Surrogate-model predictions

crystal; functional; work of separation per unit area [J/m2]
TaN (100) [Fm3̄m]/Zr₃O (112̄3) [R3̄c] interface; estimated r2SCAN+rVV10; 3.35